Surrogate-model predictions

monoclinic ZrO2, Sr–P complex (Sr_{Zr}–P_{O})
functional: estimated hybrid DFT (HSE06)
complex binding energy (neutral pair from neutral constituents, energy released on pairing): 4.08 eV